# Machine-learning estimates for materials that may not exist (not simulated directly)

According to ML-r2SCAN+U, NpCoBa2O6 (Fm-3m) has a hole mass of 4.5 m_e.
According to ML-r2SCAN+U, V7O13 (P1) has a hole mass of 4.6 m_e.
At the ML-HSE06 with spin-orbit coupling where it matters, averaged at 300 K level, LiCsSe (P4/nmm) (carriers: holes) shows a mean hole mass in HSE06 of 1.19 mₑ.
At the ML-r2SCAN meta-GGA level, Hg3Tl2KCs2F15 (C2) shows a hole mass of 4.8 m_e.
At the ML-r2SCAN+rVV10 level, CsAg2FCl2 (P21/m) shows a hole mass of 3.5 m_e.
At the ML-r2SCAN+U level, WNdBa2O6 (P-1) shows a hole mass of 4.5 m_e.
At the ML-r2SCAN+U level, NiCuSeSO8 (P21/c) shows a hole mass of 7.0 m_e.
According to ML-r2SCAN meta-GGA, Zn4TlRbK4F14 (I4/mmm) has a hole mass of 1.66 m_e.
At the ML-r2SCAN+rVV10 level, HfC2N6H12F6 (C2/m) shows a hole mass of 5.3 m_e.
According to ML-r2SCAN+rVV10, C12H8Cl5SO (P-1) has a hole mass of 7.3 m_e.
At the ML-r2SCAN+rVV10 level, GaCCl6F (P-1) shows a hole mass of 8.2 m_e.
According to ML-r2SCAN+rVV10, Cs3Ag3As2 (R-3m) has a hole mass of 1.10 m_e.